Compound	Symmetry	System	Functional	Result
triclinic TiZr₃Mg₁₆N₁₆	P1̄	-	ML-r2SCANh	electronic permittivity 5.76
monoclinic InAgP₂Se₆	P2₁	300 K	ML-r2SCAN+rVV10	isotopically pure lattice thermal conductivity 0.67 W/(m K)